Surrogate-model predictions

estimated r2SCAN+rVV10 predicts that HfC (100) on CaTi2O4 (001) has a work of separation of 1.3 J/m². estimated r2SCAN+rVV10 predicts that Zr5Al3C (10-10) on LiPb (11-20) has a work of separation of 1.7 J/m². estimated r2SCAN+rVV10 gives MoP (0001) on FeNi3 (111) a work of separation of 4.9 J/m². estimated r2SCAN+rVV10 predicts that Pd (111) on PbSe (111) (remark: this method failed a lab check: work of separation) has a work of separation of 1.4 J/m².